Machine-learning estimates for materials that may not exist:

Task: estimate the ML-DFT (r2SCAN) result for crystalline Cd3Ir in contact with a-HfO2, interfacial oxygen 2 nm⁻² (remark: a learned potential made the glass).
Answer: unrelaxed work of adhesion 2.03 J m⁻²

Q: What does ML-DFT (r2SCAN) give for Ti11SnO24 (P-31m)?
A: The electron effective mass m* is 1.78 mₑ.

Q: What does ML-DD-RSH-CAM give for a N substitutional on O in triclinic Lu2 O5 Zr1 (P-1) (remark: further charges may be stable)?
A: The (-1/0) CTL above the VBM is 3.08 eV.

Q: What does ML-DFT (r2SCAN) give for a neutral vacancy on the S sublattice in hexagonal Mg1 S2 Zr1 (P63/mmc) (μ_S at the S-rich limit)?
A: The ΔEf is 4.62 eV.

Q: What does ML-r2SCAN+rVV10 give for GdFeO3-type SrRuO3(010) deposited on NaCl-type LiI(100) (remark: this method failed a lab check)?
A: The interfacial work of separation is 1.28 J m⁻².

Q: What does ML-r2SCAN on a learned potential's paths give for diffusion of interstitial Fe in orthorhombic Be1 Fe2 Ge1 V2 Zr2 (Imm2) (path: the easiest)?
A: The migration energy is 0.57 eV.

Q: What does ML-r2SCAN+rVV10 give for Fe(110) on MgAl2O4(001) (spinel structure) (remark: this method failed a lab check)?
A: The interfacial work of separation is 1.00 J m⁻².

Q: What does ML-DFT (r2SCAN) give for rhombohedral Ba1 Ca2 O8 P2 (R-3m)?
A: The hole effective mass mh* is 3.4 mₑ.

Task: estimate the ML-DFT (r2SCAN) result for a (001) slab of monoclinic Ba3 Ca2 In2 Sr1 Zn1 (P21).
Answer: r2SCAN-calculated fluorine adsorption energy ΔE_F -3.04 eV

Task: estimate the ML-r2SCAN+rVV10 with HSE06 band edges result for the tetragonal Ni3P(100)/InSe(0001) (P-6m2) interface (remark: this method failed a lab check).
Answer: n-type Schottky barrier -0.03 eV

Task: estimate the ML-r2SCAN+rVV10 with HSE06 band edges result for Na(110) on BaF2(111) (fluorite structure).
Answer: n-type Schottky barrier 1.59 eV

Task: estimate the ML-hybrid DFT (HSE06) result for triclinic Br5 Cd2 H1 I1 Pm1 (P-1) (remark: 4f levels left out).
Answer: estimated Eg 3.74 eV

Q: What does ML-r2SCAN+rVV10 give for a-ZnO-HfO2-In2O3-SiO2 (31.6 mol% HfO2, 20.3 mol% SiO2 and 13 mol% In2O3, balance ZnO) (remark: a learned potential made the glass)?
A: The elastic modulus is 105 GPa.

Q: What does ML-r2SCAN+rVV10 with HSE06 band edges give for Ga(010) on MoO3(100) (molybdite structure)?
A: The n-type Schottky barrier is 0.28 eV.

Task: estimate the ML-r2SCAN with hybrid band edges result for a film of a-Ga0.7Si0.3ON0.43 on 1L-WSe2 (remark: a learned potential made the glass; this method failed a lab check).
Answer: conduction band offset Ec(insulator) − Ec(semiconductor) -0.05 eV

Task: estimate the ML-r2SCAN with HSE06 band edges result for a vacancy on the S sublattice in tetragonal silver tetrathiophosphate (I-42m) (under the most favorable growth conditions for the defect) (remark: further charges may be stable).
Answer: defect formation enthalpy with the Fermi energy at midgap 1.08 eV